Calculated results with some random noise added

formula & space group & case & functional & migration barrier (within the (0 0 1) plane) [eV] \\
\hline
AlN & P63mc & vacancy-assisted As on N sites (with V_N) [+1], wurtzite & approximate HSE06 & 4.57 \\